## film of RuAl (110) on rhombohedral trifluoride-structured AlF3 (11−20)
ML-r²SCAN+rVV10 with HSE06 band edges results
Ec − EF at the interface: 2.05 eV

## Ca0.7Y0.3O0.99N0.11 in contact with single-layer MoSe2
ML-r²SCAN with hybrid band edges results
remark: a learned potential made the glass; this method failed a lab check
conduction band offset (Ca0.7Y0.3O0.99N0.11 relative to MoSe2): 2.43 eV

## As0.2Sb0.16Se0.64 glass
ML-HSE06 results
remark: a learned potential made the glass
estimated band gap Eg excluding band-tail states: 1.90 eV

## Al2Ti2O7 [C2/m], interstitial Al
ML-r²SCAN with HSE06 band edges results
remark: further charges may be stable
acceptor ionization energy (0/−): 4.67 eV

## Ga0.4375Al0.5625As/GaP0.5625As0.4375 heterostructure, (001) orientation, at the in-plane lattice constant of GaAs
ML-HSE06 with spin–orbit coupling results
remark: this method failed a lab check
Ev(Al0.5625Ga0.4375As) - Ev(GaAs0.4375P0.5625): -0.17 eV

## magnesium mercury telluride Mg2HgTe3 [Cc]
ML-HSE06 results
ε_inf: 6.38

## Mn6CoFe intermetallic [Cmmm], (131)-oriented surface
ML-r2SCAN results
surface energy γ: 2.00 J/m2

## P63/mmc AuSn(10-11) on P63mc AlN(0001)B, fit 3
ML-r²SCAN+rVV10 with HSE06 band edges results
remark: this method failed a lab check
Ec − EF at the interface: 2.82 eV

## strontium platinum oxide Sr2PtO4 [Pbam]
ML-r2SCAN results
bulk modulus K: 118 GPa

## Bi0.5Y0.5InO3/Ca0.5Pb0.5Hf0.25Ge0.75O3 heterostructure, (001) orientation, at the in-plane lattice constant of Ba0.5Ca0.5HfO3
an ML model of a dielectric-dependent hybrid with spin–orbit coupling results
remark: this method failed a lab check
Ev(Y0.5Bi0.5InO3) - Ev(Ca0.5Pb0.5Hf0.25Ge0.75O3): -0.01 eV

## V3Ga [P4/mmm], (001) surface
ML-r2SCAN results
work function φ: 4.32 eV

## MgGa3Al2 intermetallic [Cmmm]
ML-r2SCAN results
formation energy: 0.04 eV atom⁻¹

## TlAg2Ga3In4S12 [P2_1]
ML-r2SCAN results
modulus of rigidity: 16.0 GPa

## Cd4Ni7Sn6TeS8 [Pm]
ML-r²SCAN+rVV10 results
formation energy: -0.42 eV atom⁻¹

## barium zirconium chloride BaZrCl6 [C2/c], interstitial H atom
ML-DD-RSH-CAM results
remark: further charges may be stable
acceptor ionization energy (0/−): 5.10 eV

## cubic C (100)/Zr2N2S (0001) interface
ML-r²SCAN+rVV10 with HSE06 band edges results
Ev(C) - Ev(Zr2N2S): 0.39 eV